ML-r2SCAN gives Y₂Au₂Sn (space group P4₂/mnm, tetragonal) a Poisson's ratio of 0.32. ML-r2SCAN gives Zr₅Hg₃Se (space group P6₃/mcm, hexagonal) a Poisson's ratio of 0.31. ML-r²SCAN+U gives BiCo₃O₈ (space group P2₁, monoclinic) a Poisson's ratio of 0.26. ML-r2SCAN gives strontium selenogallate (SrGa₂Se₄) (space group Cc, monoclinic) a Poisson's ratio of 0.27. ML-r2SCAN predicts that BaRu₂GeAs (space group I4mm, tetragonal) has a Poisson's ratio of 0.24. ML-r²SCAN+U gives TiFe₁₅Cu₄Te₇O₄₈ (space group P2₁/c, monoclinic) a Poisson's ratio of 0.30. ML-r2SCAN gives CaPdCu (space group Imma, orthorhombic) a Poisson's ratio of 0.32. ML-r2SCAN gives CuTlGa2 (space group Cmcm) a Poisson's ratio of 0.40. ML-r2SCAN predicts that Zn2AuAl9 (space group P4/mmm) has a Poisson's ratio of 0.33. ML-r2SCAN predicts that Gd₂Ti₃O₉ (space group P1̄, triclinic) has a Poisson's ratio of 0.31. ML-r2SCAN gives Sr₁₆La₈Y₄Ir₉Rh₂ (space group Cmcm, orthorhombic) a Poisson's ratio of 0.29. ML-r2SCAN predicts that Y₄RuAl₁₂ (space group Im3̄m, cubic) has a Poisson's ratio of 0.22. ML-r²SCAN+rVV10 gives Zr₉Se₁₀S₅ (space group P6₃mc, hexagonal) a Poisson's ratio of 0.25. ML-r2SCAN predicts that UTi₆Re₅Ni₂Sn₃ (space group R3̄m, rhombohedral) has a Poisson's ratio of 0.30. ML-r2SCAN predicts that Y₅Ge₂C₇ (space group Cmc2₁, orthorhombic) has a Poisson's ratio of 0.24. ML-r2SCAN gives Ca₂PdPt₄Si₃ (space group P4̄m2, tetragonal) a Poisson's ratio of 0.41.